| Formula | Theory | Remark | Result |
|---|---|---|---|
| GaSb/In0.25Al0.3125Ga0.4375As0.25Sb0.75, (001) orientation, at the in-plane lattice constant of GaSb | ML-HSE06 + SOC | this method failed a lab check | CBO (In0.25Al0.3125Ga0.4375As0.25Sb0.75 − GaSb) -0.03 eV |
| In0.3125Al0.6875Sb/In0.625Al0.375As0.8125Sb0.1875, (001) orientation, at the in-plane lattice constant of GaSb | ML-HSE06 + SOC | this method failed a lab check | CBO (In0.625Al0.375As0.8125Sb0.1875 − In0.3125Al0.6875Sb) -0.91 eV |
| In0.0625Al0.75Ga0.1875As0.75P0.25/AlAs0.375P0.625, (001) orientation, at the in-plane lattice constant of In0.27Ga0.73As | ML-HSE06 + SOC | this method failed a lab check | CBO (AlAs0.375P0.625 − In0.0625Al0.75Ga0.1875As0.75P0.25) -0.29 eV |
| In0.625Al0.375As/In0.4375Al0.5625As, (001) orientation, at the in-plane lattice constant of GaAs0.0625Sb0.9375 | ML-HSE06 + SOC | this method failed a lab check | CBO (In0.4375Al0.5625As − In0.625Al0.375As) 0.24 eV |
| Hg0.375Zn0.625S/Al0.0625Ga0.9375As, (001) orientation, at the in-plane lattice constant of AlAs | ML-HSE06 + SOC | this method failed a lab check | CBO (Al0.0625Ga0.9375As − Hg0.375Zn0.625S) 0.56 eV |
| In0.5625Al0.4375P/MgS0.875Te0.125 on Ge0.96875Sn0.03125(110) | ML-HSE06 + SOC | this method failed a lab check | CBO (MgS0.875Te0.125 − In0.5625Al0.4375P) 0.27 eV |
| InAs/GaAs, (001) orientation, at the in-plane lattice constant of GaAs | ML-HSE06 + SOC | this method failed a lab check | CBO (GaAs − InAs) 0.59 eV |
| Zn0.75Mg0.25Se/GaAs0.625P0.375, (001) orientation, at the in-plane lattice constant of ZnSe | ML-HSE06 + SOC | this method failed a lab check | CBO (GaAs0.625P0.375 − Zn0.75Mg0.25Se) 0.07 eV |
| GaAs/AlAs0.375P0.625 on Ge(110) | ML-HSE06 + SOC | this method failed a lab check | CBO (AlAs0.375P0.625 − GaAs) -0.10 eV |
| GaAs0.75P0.25/In0.5Al0.5P, (001) orientation, at the in-plane lattice constant of AlAs0.3125P0.6875 | ML-HSE06 + SOC | this method failed a lab check | CBO (In0.5Al0.5P − GaAs0.75P0.25) -0.28 eV |
| GaAs0.3125Sb0.6875/In0.9375Al0.0625As, (001) orientation, at the in-plane lattice constant of InP | ML-HSE06 + SOC | this method failed a lab check | CBO (In0.9375Al0.0625As − GaAs0.3125Sb0.6875) -0.65 eV |
| Zn0.5625Cd0.4375Se/Zn0.75Mg0.25S0.3125Te0.6875, (001) orientation, at the in-plane lattice constant of Zn0.625Cd0.375Se | ML-HSE06 + SOC | this method failed a lab check | CBO (Zn0.75Mg0.25S0.3125Te0.6875 − Zn0.5625Cd0.4375Se) 0.75 eV |
| Zn0.6875Mg0.3125S0.1875Se0.8125/In0.1875Al0.3125Ga0.5As0.8125Sb0.1875, (001) orientation, at the in-plane lattice constant of InP | ML-HSE06 + SOC | this method failed a lab check | CBO (In0.1875Al0.3125Ga0.5As0.8125Sb0.1875 − Zn0.6875Mg0.3125S0.1875Se0.8125) -0.15 eV |
| In0.25Al0.0625Ga0.6875Sb/In0.875Ga0.125As0.8125Sb0.1875, (001) orientation, at the in-plane lattice constant of ZnTe | ML-HSE06 + SOC | this method failed a lab check | CBO (In0.875Ga0.125As0.8125Sb0.1875 − In0.25Al0.0625Ga0.6875Sb) -0.85 eV |
| CdS/Al0.6875Ga0.3125As on GaAs(110) | ML-HSE06 + SOC | this method failed a lab check | CBO (Al0.6875Ga0.3125As − CdS) 0.99 eV |
| Al0.375Ga0.625N/Mg0.25Zn0.75O, (0001) orientation, at the in-plane lattice constant of AlN | ML-HSE06 + SOC | this method failed a lab check | CBO (Mg0.25Zn0.75O − Al0.375Ga0.625N) -0.55 eV |